compound  space group  method  mass density [g/cm^3]
H1 Se1 Te1 V1  R3m  ML-r2SCAN+rVV10  6.18
In1 O5 Sc1 Sr2  Cm  ML-r²SCAN  5.21
Cr3 Fe3 Ni4 Pt3 Ta3  P6₃/mcm  ML-r²SCAN  13.2
O6 Pb1 Sr2 Ti1  P4mm  ML-r²SCAN  6.39
bismuth tantalate  C2/c  ML-r²SCAN  9.5
Ba2 Mo1 Ni4 O12  C2  ML-r2SCAN+U  5.26
Ag4 Al3 La2 Ti1  P4̄m2  ML-r²SCAN  6.34
La5Y5SnPd  P1  ML-r²SCAN  5.81
Al1 Sb1 Se2 Zn2  Pbca  ML-r2SCAN+D4  4.87
Cu2Mn4WSi8  P-1  ML-r2SCAN+rVV10  6.77
HfTiZn6S10  Fm-3m  ML-r²SCAN  4.64
Cr8 Zn1  I4/mmm  ML-r²SCAN  6.63